## Na₂Al₄O₅(OH)₄ (P6₃/mcm)
ML-r2SCAN meta-GGA results
V/N: 8.73 Å^3/atom